Estimates from a network trained on simulations for real and hypothetical materials (not calculations):

| crystal | symmetry | case | functional | remark | result |
|---|---|---|---|---|---|
| triclinic C8H18MnN16O6 | P-1 | (001) face | ML-DFT (r2SCAN) | - | surface energy 0.16 J/m2 |
| trigonal Bi4 Ca1 Te7 | P-3m1 | (0001) face | ML-r²SCAN+rVV10 | - | ionization potential (IP) 5.64 eV |
| orthorhombic Ca2 Cu2 Ge1 Te1 | Immm | - | ML-DFT (r2SCAN) | - | G-modulus 33.2 GPa |
| Au (001)/Mo-terminated CuAl2-type Mo2B (001) | - | - | ML-r²SCAN+rVV10 | this method failed a lab check | interfacial cleavage energy 3.93 J/m2 |
| hexagonal Mg (0001) on top of cubic CdSe (110) | - | - | ML-r²SCAN+rVV10 with HSE06 band edges | this method failed a lab check | Schottky barrier to the conduction band -0.28 eV |
| P28H36Hf2O4Te2 | P-1 | - | ML-r²SCAN+rVV10 | - | effective mass of electrons 3.8 m_0 |
| monoclinic Al3 Ga6 Si1 | P2_1/m | - | ML-DFT (r2SCAN) | - | unscreened plasma frequency 6.96 eV |
| a-Si-Al-O-N (cation ratio Si:Al = 65:35, N/(N+O) = 0.07) | - | - | ML-DFT (r2SCAN) | a learned potential made the glass | predicted band gap including tail states 4.14 eV |
| Ni(001) on B-ended TiB2(0001) (aluminium diboride structure) | - | - | ML-r²SCAN+rVV10 | this method failed a lab check | interfacial cleavage energy 5.51 J/m2 |
| amorphous Al60Mo27Hf13 oxide | - | - | ML-r²SCAN with HSE06's shift | a learned potential made the glass; this method failed a lab check | predicted optical gap E_opt from Tauc extrapolation 4.02 eV |
| cubic K2O (111)/rhombohedral CaPdF6 (01-12) stack | - | - | ML-r²SCAN+rVV10 with HSE06 band edges | - | valence band lineup (K2O measured from CaPdF6) 2.81 eV |
| tetragonal As4 Be2 Si1 Sn1 | I-4 | P_Si | ML-hybrid DFT (HSE06) | further charges may be stable | donor level (+1/0) above E_v 1.11 eV |
| crystalline Cd on amorphous HfSiO4 | - | - | ML-DFT (r2SCAN) | a learned potential made the glass | work of adhesion W_ad for rigid separation 0.22 J/m2 |
| P-3m1 SiTe2(10-10) on P63/mmc MoS2(0001) | - | - | ML-r²SCAN+rVV10 | this method failed a lab check | work of separation (WoS) 0.22 J/m2 |
| cubic B6 O12 Te1 Zn4 | I-43m | T = 300 K | ML-DFT (r2SCAN) | - | phonon thermal conductivity of the isotopically pure crystal 16.9 W/m-K |
| orthorhombic Cu1 La2 S5 Sc1 | Cmc2_1 | (221) face | an ML model of the study of adsorption in HSE06 (starting from r²SCAN+rVV10's structures) | - | HSE06-calculated sulfur adsorption energy ΔE_S -0.23 eV |
| monoclinic disilver selenide (Ag2Se) | C2/m | carriers: electrons | ML-HSE06 with spin-orbit coupling where it matters | - | effective mass of electrons 0.243 m_0 |
| hexagonal Cs1 Cu13 O15 Pd1 Rh3 | P-6m2 | - | ML-hybrid DFT (HSE06) | - | predicted band gap E_g 0.00 eV |
| P21/c MoO2(010) on I-42d CdSnP2(100) | - | - | ML-r²SCAN+rVV10 with HSE06 band edges | this method failed a lab check | Schottky barrier to the conduction band 0.50 eV |
| rhombohedral H12 K2 N6 Sn1 | R-3 | (0001) face, from the bulk band edges | ML-hybrid DFT (HSE06) | - | ionization potential (IP) 4.98 eV |
| triclinic Ba7 Ca2 In6 O6 S15 | P1 | - | ML-DFT (r2SCAN) | without LO-TO splitting | maximum zone-center phonon frequency (no LO-TO splitting) 721 cm-1 |
| Sr2Mg3O5 | Immm | (112) surface | ML-DFT (r2SCAN) | - | surface energy 1.15 J/m2 |
| orthorhombic Rb2P3 (001)/cubic Xe (100) stack | - | - | ML-r²SCAN+rVV10 with HSE06 band edges | - | valence band lineup (Rb2P3 measured from Xe) 5.98 eV |
| amorphous Al2Mg2O5 on In2AsP | - | - | ML-r²SCAN with hybrid band edges | a learned potential made the glass; this method failed a lab check | conduction band discontinuity (barrier for electrons) 2.88 eV |